Estimates, from a fitted model

Columns: ML-estimated band gap E_g [eV]; ML-estimated high-frequency dielectric constant; ML-estimated hardness [GPa]; ML-estimated bulk modulus [GPa]; ML-estimated thermal conductivity [W/(m K)]
Al2Co0.01Zn0.99O4 (aluminum cobalt zinc oxide): 5.89, 3.02, 14.0, 210, 11
Rb2SnBr5.4I0.6: 2.23, 3.38, 0.68, 12, 0.47
Ba0.97Ca0.03F3Li: 10.18, 2.41, 1.68, 75, 3.0
YbSb1.9Bi0.1S4: 1.06, 9.8, 1.47, 39, 0.9
SrSc2Se4 (strontium scandium selenide): 1.81, 7.2, 2.90, 63, 1.9
Sr2Sn0.94Hf0.06O4 (strontium tin hafnium oxide): 4.60, 3.63, 6.3, 130, 2.6
InC12S5: 2.40, 4.05, 3.11, 12, 4.9
Tm2K0.21Rb0.09O2.92 (thulium potassium rubidium oxide): 5.56, 3.55, 8.7, 130, 2.7